Estimated by a model fitted to DFT

At the estimated HSE06 level, Si on Ga's site next to interstitial Li in beta-Ga2O3 in C2/m shows a binding energy (positive if they attract) (Fermi level at the host's own trapped hole's level) of -0.36 eV. According to surrogate HSE06, the 1NN complex of Zn on the Ga sublattice with a single Zn atom replacing Ga in zinc-blende GaP has a pair binding energy (Zn_Ga(-1) + Zn_Ga(-1) + h⁺ → Zn_Ga–Zn_Ga(-1)) of -0.02 eV.